Source of all values: a machine-learned model estimating the named method's output, not calculations or measurements. Some random noise has been added.

For the best-site segregation energy (interface minus semiconductor interior) of LaGa2 on Si (001) with substitutional tellurium on the Si site at the interface (remark: an idealized interface), ML-predicted r²SCAN yields -1.6 eV.
In the case of a single nitrogen interstitial added to a dopant-vacancy complex of composition TeV in diamond-cubic Ge (Fd-3m), the incremental binding energy (separate cluster and interstitial minus the combined complex, all neutral) from ML-predicted HSE06 is 3.5 eV.
Based on ML-predicted r²SCAN, the segregation energy (energy change on moving the dopant from inside the semiconductor to its most stable interface site) for interstitial carbon at the junction of RhSi and Ge (110) (remark: an idealized interface) is estimated at -2.1 eV.
Density functional theory with ML-predicted r²SCAN puts the relaxed adhesion energy (work per area to split the interface, minimized over which surface keeps the impurity) for Ta (110) in contact with HfO2 (001) (baddeleyite structure) across an interface containing an amount of boron equivalent to 3/4 ML (remark: not checked against measurements) at 1.1 J m⁻².
